Rough figures, taken from calculations and perturbed at random.

Based on approximate r²SCAN+rVV10 with HSE06 band edges, the conduction offset (film less substrate) for F-43m CuI(110) on Fd-3m MgSc2S4(110) is estimated at 1.21 eV.
Within the approximate r²SCAN+rVV10 with HSE06 band edges approximation, the conduction offset (film less substrate) for a film of CuAlS2(101) on ScAl3N4(010) [wurtzite (11-20)] takes the value -0.33 eV.
Approximate r²SCAN+rVV10 with HSE06 band edges | a film of Y3TaO7(110) on La2SiO5(10-1) | conduction offset (film less substrate) | -1.37 eV
Going by approximate r²SCAN+rVV10 with HSE06 band edges, the conduction offset (film less substrate) for Ama2 Sr2SnS4(100) on P21/c As2Se3(010) should be about 0.81 eV.
Our approximate r²SCAN+rVV10 with HSE06 band edges estimate of the conduction offset (film less substrate) for a film of ZnSnF6(01-12) on TlBr(110) is about -0.43 eV.
Evaluating the conduction offset (film less substrate) for Ibam SiS2(100) on Pnma SrCaSi(001) with approximate r²SCAN+rVV10 with HSE06 band edges gives -0.12 eV.
Density functional theory with approximate r²SCAN+rVV10 with HSE06 band edges puts the conduction offset (film less substrate) for a film of As2Te3(201) on YInO3(10-10) at -1.7 eV.
With approximate r²SCAN+rVV10 with HSE06 band edges, the conduction offset (film less substrate) for a film of K2PtS2(001) on CaGe2O5(10-1) is about 0.07 eV.
